* CaO₇P₂Pd (Imma, No. 74), La-for-Ca substitution: ML-DD-RSH-CAM (remark: further charges may be stable) (0/+1) donor level above the valence band 3.44 eV
* AlBGaN₃ (Cc, No. 9), Sn-for-Ga substitution: ML-DFT-HSE06 (remark: further charges may be stable) (0/+1) donor level above the valence band 4.20 eV
* CaGeO₃ (Pnma, No. 62), Cl-for-O substitution: ML-r2SCAN with HSE06 band edges (remark: further charges may be stable) (0/+1) donor level above the valence band 3.91 eV
* chalcopyrite BeGeP₂, Sb-for-Ge substitution: ML-r2SCAN with HSE06 band edges (remark: further charges may be stable) (0/+1) donor level above the valence band 1.49 eV
* Ag₂GaInO₄ (P-3m1, No. 164), Ag-on-In antisite defect: ML-r2SCAN with HSE06 band edges (remark: further charges may be stable) (0/+1) donor level above the valence band 0.58 eV
* Cs₂O₄P₂ (P2₁/c, No. 14), missing P atom: ML-r2SCAN with HSE06 band edges (remark: further charges may be stable) (0/+1) donor level above the valence band 1.17 eV
* BaHfP₂ (P4/nmm, No. 129), Nb-for-Hf substitution: ML-r2SCAN with HSE06 band edges (remark: further charges may be stable) (0/+1) donor level above the valence band 0.77 eV
* Ag₂BaMgO₈V₂ (P-3, No. 147), N-for-O substitution: ML-DFT-HSE06 (remark: further charges may be stable) (0/+1) donor level above the valence band 0.97 eV